Machine-learning estimates for real and hypothetical materials (not simulated directly)

Nb3Sb7 (C2/m, monoclinic) / ML-r²SCAN / Drude plasma frequency 1.46 eV
ordered Hf0.5Zr1.5Sn (P-4m2, tetragonal) / ML-r²SCAN / Drude plasma frequency 3.09 eV
Ba5SrCaZn18 (Immm, orthorhombic) / ML-r²SCAN / Drude plasma frequency 3.24 eV
In2Au5Zn (Pbam, orthorhombic) / ML-r²SCAN / Drude plasma frequency 7.25 eV
Sc4TiO (Cmcm) / ML-r²SCAN / intraband plasma energy at the r2SCAN level 1.73 eV
Ca5Cr2Ru2 (Cmce) / ML-r²SCAN / Drude plasma frequency 1.94 eV
Zn2TiIn2 (C2/m, monoclinic) / ML-r²SCAN / Drude plasma frequency 3.50 eV
Cu11Ni3Pt2Rh2 (P4mm, tetragonal) / ML-r²SCAN / Drude plasma frequency 4.81 eV